Ag4ZrSe4 in I-42m
functional: ML-HSE06
predicted energy gap: 2.06 eV

KVO2 in P63/mmc
functional: ML-HSE06
predicted energy gap: 2.31 eV

VAlF6 in P-1
functional: ML-HSE06
predicted energy gap: 3.52 eV

ZrW2O8 in C2/c
functional: ML-HSE06
predicted energy gap: 4.86 eV